ML-r2SCAN gives Li2PdFeMn4 (P4/mmm) an estimated band gap of 0.00 eV.
ML-r2SCAN predicts that Rb2Na3OsS6 (C2/m) has an estimated band gap of 0.06 eV.
ML-r2SCAN+rVV10 gives C16H15N3O4 (P-1) an estimated band gap of 2.23 eV.
ML-r2SCAN predicts that Ca11As4Te5 (Cmc21) has an estimated band gap of 1.61 eV.
ML-r2SCAN gives MgGa₂Bi₂Au₂ (R3̄m) an estimated band gap of 0.00 eV.
ML-r2SCAN+U predicts that Cs₂NaTi₃F₁₂ (R3̄m) has an estimated band gap of 1.72 eV.
ML-r2SCAN gives Li₃Ga₃Ge (P4̄m2) an estimated band gap of 0.00 eV.
ML-r2SCAN gives NaAgSiF₆ (P321) an estimated band gap of 3.71 eV.